Estimates for ideal, clean interfaces

1. I4/mmm TiAl3(112) on P2/c InNbO4(110): estimated r2SCAN+rVV10 (remark: this method failed a lab check: work of separation) work of separation 1.69 J/m²
2. Cu(100) [Fm-3m]/Ti5Si3(10-11) [P63/mcm] interface: estimated r2SCAN+rVV10 work of separation 3.28 J/m²
3. P63/mmc CuAlO2(10-10) on F-43m ScNiSb(110): estimated r2SCAN+rVV10 work of separation 0.88 J/m²
4. CrB4(101) [Pnnm]/SrNbO3(010) [Pnma] interface: estimated r2SCAN+rVV10 work of separation 2.15 J/m²
5. Na(110)/B2O3(01−11) interface: estimated r2SCAN+rVV10 (remark: this method failed a lab check: a work of adhesion's change between two substrates) work of separation 0.46 J/m²
6. Au(001)/TiSi-terminated Ti5Si3(0001) interface: estimated r2SCAN+rVV10 (remark: this method has passed no lab check, and failed one on pairs that react) work of separation 2.77 J/m²
7. TiSi2(010) [Cmcm]/InBi(001) [P4/nmm] interface: estimated r2SCAN+rVV10 work of separation 1.22 J/m²
8. P-62m TaN(11-20) on P42/mnm FeF2(101): estimated r2SCAN+rVV10 (remark: this method failed a lab check: work of separation) work of separation 1.6 J/m²
9. Cr(110) on IrSi(011) (MnP structure): estimated r2SCAN+rVV10 (remark: this method has passed no lab check, and failed one on pairs that react) work of separation 3.61 J/m²
10. Fd-3m Bi2Ru2O7(111) on R-3m RbDyS2(0001): estimated r2SCAN+rVV10 (remark: this method failed a lab check: work of separation) work of separation 0.41 J/m²
11. Cmcm YGe3(010) on Cmcm Pd3Te2(010): estimated r2SCAN+rVV10 work of separation 3.04 J/m²
12. Fm-3m Rh(100) on I4/mcm CuAl2(211): estimated r2SCAN+rVV10 work of separation 5.28 J/m²
13. YSi2(101) [I41/amd]/CoGe2(111) [Cmce] interface: estimated r2SCAN+rVV10 work of separation 2.17 J/m²
14. P21/m HfTe3(001) on Pbca PdSe2(001): estimated r2SCAN+rVV10 (remark: this method failed a lab check: work of separation) work of separation 0.35 J/m²
15. W(111) [Im-3m]/Pd3Sn(110) [Pm-3m] interface: estimated r2SCAN+rVV10 work of separation 4.65 J/m²
16. I4/mmm TiAl3(101) on Fm-3m Co2MnSi(111): estimated r2SCAN+rVV10 work of separation 4.59 J/m²
17. Os(0001)/B-terminated VB2(0001) interface: estimated r2SCAN+rVV10 (remark: this method has passed no lab check, and failed one on pairs that react) work of separation 4.61 J/m²
18. I4/mcm CuAl2(101) on Fm-3m PrN(100): estimated r2SCAN+rVV10 (remark: this method failed a lab check: work of separation) work of separation 1.56 J/m²
19. Fm-3m TbAs(100) on Fm-3m ThN(100): estimated r2SCAN+rVV10 work of separation 1.45 J/m²
20. PdCoO2(0001) [R-3m]/GaSb(110) [F-43m] interface: estimated r2SCAN+rVV10 (remark: this method failed a lab check: work of separation) work of separation 3.07 J/m²
21. AlAs(110) [F-43m]/NaYS2(0001) [R-3m] interface: estimated r2SCAN+rVV10 work of separation 0.27 J/m²
22. W(110) [Im-3m]/V3B4(110) [Immm] interface: estimated r2SCAN+rVV10 work of separation 5.2 J/m²
23. Ti2AlN(0001) [P63/mmc]/ZrB2(10-11) [P6/mmm] interface: estimated r2SCAN+rVV10 work of separation 4.14 J/m²
24. Ti3Ge(101) [I-4]/TmTl(110) [Pm-3m] interface: estimated r2SCAN+rVV10 work of separation 2.5 J/m²
25. ThN(110) [Fm-3m]/Cu2ZnSnS4(100) [I-4] interface: estimated r2SCAN+rVV10 (remark: this method failed a lab check: work of separation) work of separation 2.07 J/m²
26. MoP(10-10) [P-6m2]/MgSe2(110) [Pa-3] interface: estimated r2SCAN+rVV10 (remark: this method failed a lab check: work of separation) work of separation 1.01 J/m²
27. Fm-3m Au(111) on Fm-3m Cs2GeF6(111): estimated r2SCAN+rVV10 (remark: this method failed a lab check: work of separation) work of separation 0.27 J/m²
28. NbPd3(001) [I4/mmm]/Li(100) [Im-3m] interface: estimated r2SCAN+rVV10 work of separation 2.37 J/m²
29. Pb(111) on Ca-ended CaTiO3(010) (orthorhombic perovskite structure): estimated r2SCAN+rVV10 (remark: this method failed a lab check: a work of adhesion's change between two substrates) work of separation 0.45 J/m²
30. Im-3m W(100) on Fm-3m BaS(100): estimated r2SCAN+rVV10 (remark: this method failed a lab check: work of separation) work of separation 1.43 J/m²
31. ZrRh3(100) [Pm-3m]/Ba2HfS4(001) [I4/mmm] interface: estimated r2SCAN+rVV10 (remark: this method failed a lab check: work of separation) work of separation 1.67 J/m²
32. TiSe2(0001) [P-3m1]/In(101) [I4/mmm] interface: estimated r2SCAN+rVV10 work of separation 0.62 J/m²